# Learned estimates of DFT results

SrAg2Cl8 in I422 by ML-hybrid DFT (HSE06) → predicted band gap with spin-orbit coupling 2.01 eV
NaMg$_2$BiPt$_2$Rh in Cmmm by ML-DFT (r2SCAN) → predicted band gap with spin-orbit coupling 0.00 eV
LaYMo$_2$N$_6$ in P1 by ML-r2SCANh → predicted band gap with spin-orbit coupling 2.27 eV
Ca$_8$MgCd$_3$As$_4$Te$_6$ in P$\bar{3}$m1 by ML-hybrid DFT (HSE06) → predicted band gap with spin-orbit coupling 1.50 eV
Ca$_5$SSe$_4$ in Fd$\bar{3}$m by ML-r2SCAN+rVV10 → predicted band gap with spin-orbit coupling 2.34 eV
BaRhNiAl in R3m by ML-DFT (r2SCAN) → predicted band gap with spin-orbit coupling 0.01 eV
Ac2H2SeSO10 in C2/c, monoclinic by ML-hybrid DFT (HSE06) → predicted band gap with spin-orbit coupling 6.19 eV
AmPo$_2$IBr in P$\bar{1}$ by ML-r2SCAN+rVV10 → predicted band gap with spin-orbit coupling 0.02 eV